Estimates, from a fitted model

# ML-estimated bandgap [eV]; ML-estimated Debye θ [K]; ML-estimated average atomic volume [Å^3]; ML-estimated heat of formation [eV/atom]; ML-estimated melting temperature [K]
Sr₁.₉₃La₀.₀₇FeRuO₆ is 1.17, 432, 12.26, -2.29, 1816
CrH₉Cl₃P₃ is 2.68, 263, 14.48, -0.42, 423
Cs₄Cd₃SnI₆Br₆ is 2.54, 121, 40.4, -1.28, 733
RbAuCl₃ is 1.70, 134, 29.3, -1.14, 673
Ca₂Ag₂ZrO₅ is 3.20, 361, 14.49, -2.50, 1744
NaLa₄.₉₅Y₀.₀₅PbO₉ is 3.86, 332, 16.26, -3.17, 1907
AgBi3S4Se is 0.70, 175, 25.0, -0.30, 988
BeSnAs₂ is 1.20, 347, 21.8, -0.19, 1218
TiPt₀.₉Ni₀.₁Ge is 1.19, 350, 16.95, -0.87, 1689
Ba₀.₉₇Ca₀.₀₃F₂ is 10.47, 284, 19.52, -4.19, 1558
Y₃Si₅SN₉ is 3.87, 636, 12.75, -1.59, 2199
YGa₂P₃O₁₂ is 6.42, 528, 11.90, -2.77, 1425
K₁.₇Cs₀.₃SnTe₃ is 1.27, 130, 38.9, -0.80, 855
NaZnP₂.₇V₀.₃O₉ is 3.01, 465, 12.16, -2.38, 1074
BiS₀.₇Te₁.₃ is 0.19, 148, 30.6, -0.22, 888
RbMnAs₀.₀₂P₀.₉₈ is 1.10, 246, 25.1, -0.60, 1235
Ca₃TaGa₃O₁₀ is 4.89, 396, 13.45, -2.90, 1843
Sn₂Bi₂O₇ is 2.85, 406, 13.36, -1.66, 1574
ScAgAs₂Se₆ is 1.14, 189, 24.2, -0.56, 916
KSb₀.₄₄Ta₀.₅₆O₃ is 3.71, 515, 13.42, -2.49, 1947
AsI₂La₃S₅ is 2.59, 216, 28.0, -1.76, 1380
CdAg2GeTe4 is 0.73, 162, 31.0, -0.19, 913
BaZr0.92Ir0.08O3 is 3.07, 518, 14.54, -3.55, 2637
CsLuSiS₄ is 3.72, 203, 26.5, -1.65, 1441